Estimated by a model fitted to DFT

monoclinic hafnium oxide (space group P21/c), native hafnium interstitial paired with a tin-for-hafnium substitution (Hf_{i}–Sn_{Hf})
functional: surrogate HSE06 hybrid DFT
remark: shallow levels aren't counted
transition level above valence band (-1/-2): 5.26 eV